According to ML-DFT-r2SCAN, hexagonal Hf₆CuP₂ (P6̄2m) has a bulk modulus of 150 GPa.